ML estimates for materials that may not exist

Q: What does ML-r2SCAN give for ScIn3 on SiGe(110)?
A: The interface energy E_int is 0.59 J m⁻².

Task: estimate the ML-r2SCAN result for a TaMoN/Ga2AsP(110) Schottky junction.
Answer: interface energy E_int 0.57 J m⁻²

Q: What does ML-r2SCAN give for HfN on H-terminated diamond(001)?
A: The interface energy E_int is 1.59 J m⁻².

Task: estimate the ML-r2SCAN result for a Be2Fe/O-terminated diamond(001) Schottky junction.
Answer: interface energy E_int -4.16 J m⁻²

Q: What does ML-r2SCAN give for a HfRh3/AlN(000-1) Schottky junction?
A: The interface energy E_int is 2.03 J m⁻².

Task: estimate the ML-r2SCAN result for NbO on AlN(000-1).
Answer: interface energy E_int -0.67 J m⁻²

Task: estimate the ML-r2SCAN result for a Zr3Si2/AlN(0001) Schottky junction.
Answer: interface energy E_int 2.12 J m⁻²

Task: estimate the ML-r2SCAN result for a Ti2Pd3/SiGe(110) Schottky junction.
Answer: interface energy E_int 0.12 J m⁻²

Q: What does ML-r2SCAN give for an Er5Si3/Si(111) Schottky junction?
A: The interface energy E_int is 0.58 J m⁻².

Task: estimate the ML-r2SCAN result for a PtGe/GaN(0001) Schottky junction.
Answer: interface energy E_int 1.34 J m⁻²

Q: What does ML-r2SCAN give for an IrTe2/AlSb(110) Schottky junction?
A: The interface energy E_int is 0.28 J m⁻².

Q: What does ML-r2SCAN give for FeAl on ZnO(10-10)?
A: The interface energy E_int is -1.49 J m⁻².

Task: estimate the ML-r2SCAN result for a TiS/N-terminated diamond(110) Schottky junction.
Answer: interface energy E_int 4.68 J m⁻²

Task: estimate the ML-r2SCAN result for a TiN/CdTe(001) Schottky junction.
Answer: interface energy E_int 1.42 J m⁻²

Q: What does ML-r2SCAN give for a Pd3P/GaN(000-1) Schottky junction?
A: The interface energy E_int is 1.42 J m⁻².

Task: estimate the ML-r2SCAN result for Hf2Ga3 on F-terminated diamond(110).
Answer: interface energy E_int -3.26 J m⁻²